The following values are all machine-learning estimates of the named functional's results, rather than calculations or measurements. Some random noise has been added.

Checked the ML-predicted DFT (r2SCAN) impurity-modified work of separation for Cd(0001) in contact with B-ended ScB2(11-21) across an interface containing 13.1 nitrogen atoms per square nanometre (remark: not checked against measurements) and got 0.54 J/m^2.
Going by ML-predicted DFT (r2SCAN), the relaxed separation energy per unit area for Re(0001) on TiC(110) with an amount of carbon equivalent to 0.90 ML where the two meet (remark: not checked against measurements) should be about 4.17 J/m^2.
The predicted relaxed interfacial work of separation for Cu(111) on β-gallia-structured Ga2O3(010) with 3.6 atoms of aluminum per square nanometre trapped beneath the film (remark: this method failed a lab check: a work of adhesion's change between two substrates), using ML-predicted r2SCAN+rVV10, is about 1.9 J/m^2.
If you need the separation energy per unit area (after relaxation, impurity kept on the side that minimizes the energy) for an interface holding 14.1 atoms of hydrogen per square nanometre between Cu(001) and VN(110) (remark: this method has passed no lab check, and failed one on pairs that react), ML-predicted r2SCAN+rVV10 gives 1.63 J/m^2.
The ML-predicted DFT (r2SCAN) data give the relaxed work of separation (cost per unit area of detaching the film, with the impurity on the more favourable face) for YTaO4(010) covered first with boron at a coverage of 0.36 ML and then with Pd(001) (remark: not checked against measurements) as 0.4 J/m^2.
Going by ML-predicted r2SCAN+rVV10, the relaxed work of separation (impurity left on the energetically preferred surface) for the Ba(110)/Zr-ended ZrB2(0001) junction incorporating 12.5 sulfur atoms per square nanometre (remark: this method has passed no lab check, and failed one on pairs that react) should be 2.95 J/m^2.
For the interface between Ti(0001) and WC-ended W2C(110) containing 8.8e14 atoms/cm² of oxygen (remark: this method has passed no lab check, and failed one on pairs that react), the ML-predicted r2SCAN+rVV10 relaxed film-substrate work of separation is 3.9 J/m^2.
Entry for an interface holding chlorine impurities at 1.1e15 cm⁻² between Pb(001) and NiSi(011) (remark: not checked against measurements): ML-predicted DFT (r2SCAN) film-substrate work of separation (including relaxation, with the impurity remaining on the surface where it is more stable) = about 0.5 J/m^2.
For an overlayer of Co(0001) on La2SiO5(100) with hydrogen impurities at 1.3e15 cm⁻² at the buried interface (remark: not checked against measurements), we find the ML-predicted DFT (r2SCAN) relaxed interfacial work of separation to be 0.35 J/m^2.
Question: For the Cu(111)-on-baddeleyite-structured ZrO2(-111) interface carrying nitrogen impurities at 2.3e14 cm⁻² (remark: not checked against measurements), what is the work of separation after relaxation in ML-predicted DFT (r2SCAN)? Answer: 1.1 J/m^2.
